ML-r2SCAN predicts that the (100) surface of K2GdP2S7 in C2 has an adsorption energy of H by r2SCAN of 0.97 eV.

ML-r2SCAN gives triclinic K$_{2}$CaV$_{2}$O$_{7}$ in P$\bar{1}$, triclinic an electron effective mass of 14.6 electron masses.